Machine-learning estimates

Formula, Symmetry, Theory, Result
rhombohedral CaSnF6 (01-12)/cubic SrS (100) heterojunction, -, ML-r2SCAN+rVV10 with HSE06 band edges, valence band offset Ev(CaSnF6) − Ev(SrS) -5.58 eV
C2H2Cu3I2N3, P2/c, ML-r2SCAN meta-GGA, modulus of elasticity in shear 8.9 GPa
solid solution of manganese in copper at a temperature of 500 K, -, ML-r2SCAN meta-GGA, grain-boundary segregation free energy ΔG_seg -0.24 eV
Sr7NiMn3Ti5O24, Cm, ML-r2SCAN+U, effective mass of holes 1.97 mₑ